Ag0.9K0.1BiP2Se6 exhibits an ML-estimated bandgap of 1.29 electron-volts.
At 300 K, Ba2CeIrO6 has an ML-estimated static dielectric constant ε_s of 21.8.
- Lu0.2Ho0.8VO4: ML-estimated band gap ~ 3.9 eV
So the ML-estimated fundamental band gap of K0.15Na4.85Zr2F13 is 9.69 eV.